Estimates, from a fitted model

# ML-estimated electron effective mass [m_e]; ML-estimated bulk modulus [gigapascals]; ML-estimated atomic volume Ω [Å³ per atom]; ML-estimated Debye temperature [K]
Y2F3: 2.55 67 16.68 367
Ba0.2Ge0.8Se: 0.401 32 26.6 208
Mg0.88Hg0.12Se: 0.262 56 22.9 265
In2Mg2Se8SiHg: 0.183 37 26.4 199
Ag0.1Rb0.9I [Fm-3m]: 0.396 12 47.6 112
BiTeH: 0.198 27 23.9 148
EuAlHgO4: 9.1 140 13.03 338
PbBr: 0.270 21 32.5 111
Ba3.13Sm0.87Bi3: 0.472 31 40.1 145
Cd3N2: 0.0484 110 15.48 279
Rb3FeP2: 2.06 22 31.9 180
BaSi2.92In0.08: 0.97 45 24.3 332
BrCl: 2.18 7.5 30.6 128
Zn1.45In1.1Sn0.4275Pb0.0225O4: 0.219 170 11.97 420
Ho2NiSnO6 [P2_1/m]: 0.59 180 11.90 433
K2CaTa2Se7: 0.74 25 28.1 162